Machine-learning estimates for possibly hypothetical materials

We ran ML-HSE06 with spin–orbit coupling on the Si–Ge0.28125Si0.71875 heterointerface, coherently strained to (110)-oriented Si0.25Ge0.75 (remark: this method failed a lab check) and found that its valence band step from the second layer to the first layer is -0.15 eV.
We ran ML-HSE06 with spin–orbit coupling on In0.1875Al0.8125P0.4375Sb0.5625/In0.25Al0.75As on In0.25Al0.75As(001) (remark: this method failed a lab check) and found that its valence band step from the second layer to the first layer is 0.58 eV.
We ran ML-HSE06 with spin–orbit coupling on the In0.1875Ga0.8125As0.6875Sb0.3125–In0.0625Ga0.9375As0.6875Sb0.3125 heterointerface, coherently strained to (001)-oriented InP (remark: this method failed a lab check) and found that its valence band step from the second layer to the first layer is -0.02 eV.
We ran ML-HSE06 with spin–orbit coupling on the CdS–Sn0.09375Si0.90625 heterointerface, coherently strained to (110)-oriented Si (remark: this method failed a lab check) and found that its valence band step from the second layer to the first layer is -1.37 eV.
We ran ML-HSE06 with spin–orbit coupling on In0.125Ga0.875As/In0.125Ga0.875As0.4375P0.5625 on GaAs(001) (remark: this method failed a lab check) and found that its valence band step from the second layer to the first layer is 0.25 eV.
We ran ML-HSE06 with spin–orbit coupling on the GaAs–GaP heterointerface, coherently strained to (001)-oriented GaAs (remark: this method failed a lab check) and found that its valence band step from the second layer to the first layer is 0.28 eV.
When the Al0.4375Ga0.5625As0.5625P0.4375–Ge heterointerface, coherently strained to (110)-oriented Si0.03125Ge0.96875 is calculated with ML-HSE06 with spin–orbit coupling (remark: this method failed a lab check), the valence band step from the second layer to the first layer is -1.05 eV.
When the GaSb0.6875As0.3125–Al0.625Ga0.375As0.5625P0.4375 heterointerface, coherently strained to (110)-oriented In0.3Ga0.7As is calculated with ML-HSE06 with spin–orbit coupling (remark: this method failed a lab check), the valence band step from the second layer to the first layer is 1.14 eV.